# ML estimates for known or invented materials

We ran ML-r²SCAN+rVV10 on BaCa5Te6 in P3m1, no. 156 (absolute temperature 300 K) and found that its lattice thermal conductivity (c) is 3.13 W/(m K). We ran ML-r²SCAN+rVV10 on HgAlSbSe in Cc (at 300 K) and found that its lattice thermal conductivity (c) is 0.85 W/(m K). When Mn2ZnSnS2Se2 in C2 (at 300 K) is calculated with ML-r²SCAN+rVV10, the lattice thermal conductivity (c) is 2.11 W/(m K). We ran ML-r²SCAN+U on Ca3Fe2WO9 in P6_3mc, no. 186 (absolute temperature 300 K) and found that its lattice thermal conductivity (c) is 2.30 W/(m K).